TaNb4V in #164 by ML-DFT-r2SCAN -> cohesive energy E_c including the spin-orbit interaction 6.25 eV per atom
CuInGe2P4 in #121 by ML-r2SCAN+rVV10 -> cohesive energy E_c including the spin-orbit interaction 3.73 eV per atom
Pd2PtZn9 in #2 by ML-DFT-r2SCAN -> cohesive energy E_c including the spin-orbit interaction 2.56 eV per atom
Sc5TiZnPt5 in I4/mmm by ML-DFT-r2SCAN -> cohesive energy E_c including the spin-orbit interaction 5.38 eV per atom
TeAsP in Cmmm by ML-r2SCAN+rVV10 -> cohesive energy E_c including the spin-orbit interaction 2.77 eV per atom
NbNiRhPd in #47 by ML-DFT-r2SCAN -> cohesive energy E_c including the spin-orbit interaction 5.46 eV per atom
Mn2RhSi in #123 by ML-DFT-r2SCAN -> cohesive energy E_c including the spin-orbit interaction 4.56 eV per atom
Ga4ZrRh in #123 by ML-DFT-r2SCAN -> cohesive energy E_c including the spin-orbit interaction 4.18 eV per atom
Zr4Pt3Au in #25 by ML-DFT-r2SCAN -> cohesive energy E_c including the spin-orbit interaction 6.25 eV per atom
Mg2Ga3NiSn3 in I4/mmm by ML-DFT-r2SCAN -> cohesive energy E_c including the spin-orbit interaction 2.86 eV per atom
LaYCu2Bi4 in #99 by ML-r2SCAN+rVV10 -> cohesive energy E_c including the spin-orbit interaction 3.67 eV per atom
Na12La6Nd2AlBi3S24 in P-1 by ML-DFT-r2SCAN -> cohesive energy E_c including the spin-orbit interaction 4.27 eV per atom